Estimated by a model fitted to DFT

{"compound": "R3m GeTe(11-20) on Pm-3m BaSnO3(100)", "method": "estimated r2SCAN+rVV10", "work of interfacial separation [J/m²]": 1.03}
{"compound": "Y-terminated aluminium diboride-structured YB₂ (112̄1) with a Be (0001) overlayer", "method": "estimated r2SCAN+rVV10", "remark": "this method has passed no lab check, and failed one on pairs that react", "work of separation (WoS) [J/m²]": 1.71}
{"compound": "tetragonal HfSiS (001) on top of antiperovskite Na₃OCl (110)", "method": "estimated r2SCAN+rVV10", "remark": "this method failed a lab check: work of separation", "work of interfacial separation [J/m²]": 0.33}
{"compound": "bcc Ta (100) on top of cubic Lu₂Ti₂O₇ (100)", "method": "estimated r2SCAN+rVV10", "remark": "this method failed a lab check: work of separation", "work of interfacial separation [J/m²]": 1.76}
{"compound": "Pmmn Ag3Sn(100) on Pnma LaYO3(110)", "method": "estimated r2SCAN+rVV10", "remark": "this method failed a lab check: work of separation", "work of interfacial separation [J/m²]": 0.85}
{"compound": "hexagonal NbSi₂ (101̄1) on top of TiSi₂ (010) [Cmcm]", "method": "estimated r2SCAN+rVV10", "work of interfacial separation [J/m²]": 3.6}
{"compound": "P6/mmm YCu5(10-10) on Fm-3m HoAs(100)", "method": "estimated r2SCAN+rVV10", "work of interfacial separation [J/m²]": 1.85}
{"compound": "cubic Laves phase PrPt₂ (100) on top of tetragonal Cu₂HgSiTe₄ (001)", "method": "estimated r2SCAN+rVV10", "remark": "this method failed a lab check: work of separation", "work of interfacial separation [J/m²]": 2}
{"compound": "orthorhombic W₂C (010) on top of cubic SrZrO₃ (110)", "method": "estimated r2SCAN+rVV10", "remark": "this method failed a lab check: work of separation", "work of interfacial separation [J/m²]": 2.31}
{"compound": "cubic V₃Ge (111) on top of trigonal Ag₂BaS₂ (0001)", "method": "estimated r2SCAN+rVV10", "remark": "this method failed a lab check: work of separation", "work of interfacial separation [J/m²]": 2.24}
{"compound": "P-3m1 PdTe2(0001) on Fd-3m Bi2Ir2O7(111)", "method": "estimated r2SCAN+rVV10", "work of interfacial separation [J/m²]": 1.23}
{"compound": "cubic TaC (100) on top of rhombohedral LaCuO₂ (011̄2)", "method": "estimated r2SCAN+rVV10", "remark": "this method failed a lab check: work of separation", "work of interfacial separation [J/m²]": 1.3}